Estimates for ideal, clean interfaces

With estimated r²SCAN+rVV10, we obtain for Cr5B3(112) (I4/mcm) on a Pm(0001) (P63/mmc) substrate a work of separation of 3.67 J m⁻².